Approximate values from a learned model for real and hypothetical materials.

We ran ML-HSE06 with spin–orbit coupling on Hg0.625Mg0.375Te/Hg0.125Cd0.875Te on CdTe(001) (remark: this method failed a lab check) and found that its hole barrier from the first layer into the second is 0.03 eV.
When Ba2GaO3 (P21/c) is calculated with ML-PBE0, the electronic permittivity is 3.86.